| formula | symmetry | system | functional | workfunction [eV] |
|---|---|---|---|---|
| Ag₂AsO₄ | #70 | (103) surface | ML-r2SCAN meta-GGA | 6.36 |
| ZnSc₃O | #12 | (001) surface | ML-r2SCAN meta-GGA | 3.44 |